Approximate values from a learned model for real and hypothetical materials (not first-principles results).

| crystal | symmetry | functional | interband ε2 (3 eV) |
|---|---|---|---|
| Ca5La4Sc3Zn3Ir8 | Cmmm, No. 65 | ML-DFT (r2SCAN) | 13.0 |
| Sr2Sc10Ga4Ir3Pd2 | I4/mmm | ML-DFT (r2SCAN) | 11.5 |
| Ca2InBi3 | C2/c, No. 15 | ML-r2SCAN+rVV10 | 10.6 |
| FeMo3Cu4 | Pmmm, No. 47 | ML-DFT (r2SCAN) | 20.6 |
| Zr2MgRh2 | Immm, No. 71 | ML-DFT (r2SCAN) | 17.1 |
| ZrCu3Ga | P21/m, No. 11 | ML-DFT (r2SCAN) | 12.6 |
| Ba2ZnScSe5 | P4/mmm, No. 123 | ML-r2SCAN+rVV10 | 2.06 |
| ScCuSi | P-62m | ML-DFT (r2SCAN) | 15.0 |
| ordered LaGa0.5Al3.5 | P-4m2, No. 115 | ML-DFT (r2SCAN) | 19.2 |
| YTa3Pt2 | Ibam, No. 72 | ML-DFT (r2SCAN) | 14.8 |
| SrZnSi32AgGe32 | C2, No. 5 | ML-DFT (r2SCAN) | 15.7 |
| VNi3Te2Se5 | P-3m1, No. 164 | ML-r2SCAN+rVV10 | 10.0 |
| Cu3AlTe4 | P-43m, No. 215 | ML-DFT (r2SCAN) | 1.67 |
| Y2Rh5Sb4 | Fmmm, No. 69 | ML-DFT (r2SCAN) | 11.7 |
| Ca2RhGe2 | P-1, No. 2 | ML-DFT (r2SCAN) | 10.7 |
| Ca2PtW3Ge4 | P-4m2, No. 115 | ML-DFT (r2SCAN) | 14.0 |